# Predictions of a model fitted to DFT for known or invented materials

crystal & symmetry & functional & remark & result \\
\hline
Al3FeTe2O12 & Pm & ML-r²SCAN+U & - & electron DOS mass mde 2.43 m_0 \\
Sc2Ir12B7 & P-6 & ML-r2SCAN meta-GGA & - & Im ε_inter at ħω = 1.25 eV 27.8 \\
Sc3Hf3NbN8 & R-3m & ML-r2SCAN meta-GGA & - & interband ε2 averaged over 800–2500 nm 2.6 \\
TiCr4NiSe4O8 & P-6m2 & ML-r²SCAN+rVV10 & - & transport spin polarisation 20 % \\
tetragonal Ba3Sr12Sb2Ru2 & I4cm, #108 & ML-r²SCAN+rVV10 & - & unscreened free-carrier plasma energy ħω_p 1.31 eV \\
tetragonal diiron boride (101) on a trigonal calcium metaantimonate (10-12) substrate & - & ML-r²SCAN+rVV10 with HSE06 band edges & this method failed a lab check & hole Schottky barrier 4.05 eV \\
monoclinic Rb2TiV2O6 & C2/m, #12 & ML-r²SCAN+U shifted to the HSE06 gap & - & predicted absorption onset energy minus bandgap 0.164 eV \\
La2W2O7 & I41/a & ML-r²SCAN+U & - & ⟨ωph⟩ 317 cm^-1 \\
monoclinic LiCo3Ge4 & Pm, #6 & ML-r2SCAN meta-GGA & - & Im ε_inter at ħω = 5 eV 15.0 \\
monoclinic Mn2Ru25W3 & Cm, #8 & ML-r2SCAN meta-GGA & - & crystal density 12.9 g cm⁻³ \\
orthorhombic SrLaIrTi & Amm2, #38 & ML-r2SCAN meta-GGA & - & reflectance at 550 nm 47.5 % \\
Y6AlTl7Hg6Sb17 & C2/m & ML-r²SCAN+rVV10 & - & predicted Eg (with SOC) 0.00 eV \\